Neural-network predictions (not simulated directly)

ErAuPb (space group F-43m), (110) face by ML-r2SCAN meta-GGA → E_vac − EF 3.88 eV